According to ML-r²SCAN+rVV10 and r²SCAN, HfNBr (R-3m, No. 166) has a mean longitudinal polar phonon of 51 meV.